Properties predicted by machine learning for possibly hypothetical materials (not first-principles results).

ML-r2SCAN predicts that intermetallic VCo26Pt6 (space group Im-3m, #229) has a mean linear thermal expansion at 300 K of 11.0 ppm/K.
ML-r2SCAN predicts that BaSr3Gd4B4O16 (space group P21) has a mean linear thermal expansion at 300 K of 10.1 ppm/K.
ML-r²SCAN, quasi-harmonic to first order predicts that Mg4CdP2Se3 (space group Cmc21, #36) has a mean linear thermal expansion at 300 K by r2SCAN of 10.2 10⁻⁶/K.
ML-r²SCAN, quasi-harmonic to first order gives BaAlGa3O7 (barium aluminum gallium oxide) (space group Cmm2, #35) a mean linear thermal expansion at 300 K by r2SCAN of 5.8 10⁻⁶/K.
ML-r²SCAN, quasi-harmonic to first order gives Ac3Cu3As4 (actinium copper arsenide) (space group I-43d, #220) a mean linear thermal expansion at 300 K by r2SCAN of 15.6 10⁻⁶/K.
ML-r2SCAN gives Gd3NdO6 (gadolinium neodymium oxide) (space group R-3, #148) a mean linear thermal expansion at 300 K of 6.6 ppm/K.
ML-r2SCAN gives Ti3B4 (titanium boride) (space group Immm, #71) a mean linear thermal expansion at 300 K of 5.5 ppm/K.
ML-r²SCAN, quasi-harmonic to first order predicts that ScGe2 (scandium germanide) (space group P6/mmm, #191) has a mean linear thermal expansion at 300 K by r2SCAN of 19.6 10⁻⁶/K.
ML-r2SCAN gives intermetallic Ni6Sn5 (space group C2/c, #15) a mean linear thermal expansion at 300 K of 13.1 ppm/K.
ML-r²SCAN+rVV10, quasi-harmonic to first order predicts that Zn2InGeAs4 (space group P2/c) has a mean linear thermal expansion at 300 K by r2SCAN of 7.8 10⁻⁶/K.
ML-r²SCAN, quasi-harmonic to first order gives TiCoAs2 (titanium cobalt arsenide) (space group Pnma, #62) a mean linear thermal expansion at 300 K by r2SCAN of 12.1 10⁻⁶/K.
ML-r2SCAN predicts that Y3FeO6 (space group Cmc21) has a mean linear thermal expansion at 300 K of 8.3 ppm/K.
ML-r2SCAN predicts that TaBO4 (space group I41/amd, #141) has a mean linear thermal expansion at 300 K of 2.9 ppm/K.
ML-r2SCAN gives BaYAuTe3 (barium yttrium gold telluride) (space group P1, #1) a mean linear thermal expansion at 300 K of 16.4 ppm/K.
ML-r2SCAN predicts that Ca2Gd2O5 (calcium gadolinium oxide) (space group C2/m, #12) has a mean linear thermal expansion at 300 K of 10.5 ppm/K.
ML-r²SCAN, quasi-harmonic to first order gives TiTaW3Hg (space group P4/nmm) a mean linear thermal expansion at 300 K by r2SCAN of 6.7 10⁻⁶/K.
ML-r²SCAN+rVV10, quasi-harmonic to first order gives CaGeSe2 (space group R-3m) a mean linear thermal expansion at 300 K by r2SCAN of 22.0 10⁻⁶/K.
ML-r²SCAN, quasi-harmonic to first order predicts that BaNiLa2O2F6 (space group P4mm, #99) has a mean linear thermal expansion at 300 K by r2SCAN of 16.0 10⁻⁶/K.
ML-r²SCAN, quasi-harmonic to first order predicts that Mg3In2Ni2 (space group R-3) has a mean linear thermal expansion at 300 K by r2SCAN of 17.1 10⁻⁶/K.
ML-r²SCAN, quasi-harmonic to first order predicts that PdHfO4 (palladium hafnium oxide) (space group Imma, #74) has a mean linear thermal expansion at 300 K by r2SCAN of 3.5 10⁻⁶/K.
ML-r²SCAN+rVV10, quasi-harmonic to first order predicts that MnC6 (space group P6/mmm) has a mean linear thermal expansion at 300 K by r2SCAN of 8.0 10⁻⁶/K.
ML-r²SCAN, quasi-harmonic to first order predicts that TiSc2B2 (space group P4/mbm) has a mean linear thermal expansion at 300 K by r2SCAN of 7.9 10⁻⁶/K.
ML-r2SCAN predicts that BaZnAsF (space group P4/nmm, #129) has a mean linear thermal expansion at 300 K of 16.2 ppm/K.
ML-r²SCAN, quasi-harmonic to first order gives intermetallic Sr6Mg23Bi (space group Fm-3m, #225) a mean linear thermal expansion at 300 K by r2SCAN of 19.3 10⁻⁶/K.